Estimates, from a fitted model

Columns: ML-estimated linear thermal expansion coefficient [10⁻⁶/K]; ML-estimated bulk modulus K [GPa]; ML-estimated temperature of fusion [K]; ML-estimated enthalpy of formation from the elements [eV/atom]
K3TeI7, 39, 11.6, 698, -0.93
LaSiGa, 13, 84, 1714, -0.72
ScZnFeO4, 7.9, 172, 1870, -2.53
Ba3HfSi2O9, 9, 100, 2233, -3.51
FeInO, 14, 101, 1166, -0.94
Ni2FeH6, 17, 130, 849, 0.02
CuGa2O4, 7.9, 181, 1599, -1.85
Al2Zn3Ge6O18, 2.5, 134, 1672, -2.20
Re2YSiS, 7.9, 162, 2238, -0.83
IN, 43, 10.0, 346, 0.57
MgNaF6 (#148), 29, 19.9, 520, -2.11
I4/mmm Rb2CaO2, 22, 41.0, 1227, -2.01
V5Sn3, 12, 118, 1624, -0.18
Mo2TiHf3O14, 3.4, 114, 1662, -2.95
In2S2.99O0.01, 12, 62, 1298, -0.75
Zn13Al, 24, 76, 748, -0.06